{"compound": "SrRu2Si2", "space_group": "P2_1/c, No. 14", "method": "ML-r2SCAN", "estimated electronic band gap [eV]": 0.00}
{"compound": "melt-quenched amorphous Ta0.56Sr0.33B0.11Ox", "method": "ML-r²SCAN+rVV10", "remark": "a learned potential made the glass", "volumetric mass density [g/cm^3]": 6.41}
{"compound": "SrMg10In3Ga10", "space_group": "P6_3/mmc, No. 194", "method": "ML-r2SCAN", "G-modulus [GPa]": 21.8}
{"compound": "Tm2AlC", "space_group": "P6_3/mmc, No. 194", "method": "ML-r2SCAN", "free-carrier plasma frequency [eV]": 3.44}
{"compound": "O2B", "space_group": "I4/mcm", "system": "(001) surface", "method": "ML-RPBE", "DFT-RPBE OH adsorption energy [eV]": 1.82}
{"compound": "SnHg2I6", "space_group": "Fdd2", "method": "ML-HSE06", "estimated electronic band gap [eV]": 2.37}
{"compound": "C8H6ClFO3", "space_group": "P2_1, No. 4", "system": "(001)-oriented surface, from the bulk band edges", "method": "ML-r²SCAN+rVV10", "ionization energy [eV]": 6.17}
{"compound": "a-SiO2/a-HfO2 interface with Pr–Sm oxide interlayer (cation ratio 75:25)", "method": "ML-r2SCAN", "remark": "a learned potential made the glass; this method failed a lab check; the HfO2 is largely crystalline", "ΔVt [V]": -0.589}